bilayer VTe2; ML-r2SCAN+rVV10 (remark: this method failed a lab check); work of separation 0.361 J/m^2